{"formula": "ZrSi2", "sg": "P63/mmc", "case": "(11-26) surface", "xc": "ML-r²SCAN", "work function [eV]": 4.15}
{"formula": "(100) cubic Na₂₃P₆Au surface", "sg": "Fm3̄m", "xc": "ML-r²SCAN", "work function [eV]": 2.34}
{"formula": "(101̄2) hexagonal AlZr₄Br₃ surface", "sg": "P6₃/mmc", "xc": "ML-r²SCAN", "work function [eV]": 3.51}
{"formula": "(100) orthorhombic W₄CoSi₂ surface", "sg": "Cmmm", "xc": "ML-r²SCAN", "work function [eV]": 4.64}